Estimates for ideal, clean interfaces

When tetragonal InGaAs₂ (100) [zincblende (110)] deposited on tetragonal CdSnP₂ (110) is calculated with estimated r2SCAN+rVV10, the ideal work of separation is 1.62 J/m². When cubic SrO (100) deposited on orthorhombic FeSe₂ (101) is calculated with estimated r2SCAN+rVV10, the ideal work of separation is 0.48 J/m². When A15 Nb₃Au (100) deposited on cubic Ba₃SnO (110) is calculated with estimated r2SCAN+rVV10, the ideal work of separation is 1.53 J/m². When P63mc CdBr2(0001) [4H polytype] on R3m MoS2(0001) is calculated with estimated r2SCAN+rVV10, the ideal work of separation is 0.23 J/m². When hexagonal Cr₂AlC (0001) deposited on SiO₂ (101) (I4̄2d) is calculated with estimated r2SCAN+rVV10 (remark: this method failed a lab check: work of separation), the ideal work of separation is 2.66 J/m². When chalcopyrite MgGeAs₂ (100) deposited on tetragonal CdGeAs₂ (100) is calculated with estimated r2SCAN+rVV10, the ideal work of separation is 1.11 J/m². We ran estimated r2SCAN+rVV10 on tetragonal TaMoN (001) deposited on orthorhombic Na₂PtO₂ (001) (remark: this method failed a lab check: work of separation) and found that its ideal work of separation is 1.11 J/m². We ran estimated r2SCAN+rVV10 on Tl (0001)/CaTiO₃ (100) (remark: this method failed a lab check: a work of adhesion's change between two substrates) and found that its ideal work of separation is 0.47 J/m². We ran estimated r2SCAN+rVV10 on Im-3m Mo(100) on P-31m CdAs2O6(10-10) (remark: this method failed a lab check: work of separation) and found that its ideal work of separation is 4.36 J/m². We ran estimated r2SCAN+rVV10 on tetragonal ZrAl₃ (001) deposited on cubic ErSb (100) and found that its ideal work of separation is 1.48 J/m². We ran estimated r2SCAN+rVV10 on hexagonal Be (0001) deposited on rhombohedral RbSmO₂ (0001) (remark: this method failed a lab check: work of separation) and found that its ideal work of separation is 0.46 J/m². When hexagonal Be (0001) deposited on cubic Pd₁₃Te₃ (111) is calculated with estimated r2SCAN+rVV10, the ideal work of separation is 3.49 J/m². We ran estimated r2SCAN+rVV10 on hexagonal V₂AlC (0001) deposited on trigonal GaAsO₄ (0001) (remark: this method failed a lab check: work of separation) and found that its ideal work of separation is 3.53 J/m². When L12 CuAu₃ (100) deposited on monoclinic Pt₃Si (110) is calculated with estimated r2SCAN+rVV10, the ideal work of separation is 3.13 J/m². When hexagonal PtSb (101̄1) deposited on cubic Mo₃Si (110) is calculated with estimated r2SCAN+rVV10, the ideal work of separation is 3.89 J/m². We ran estimated r2SCAN+rVV10 on cubic Pd₁₆S₇ (110) deposited on cubic HoTl (110) and found that its ideal work of separation is 3.25 J/m².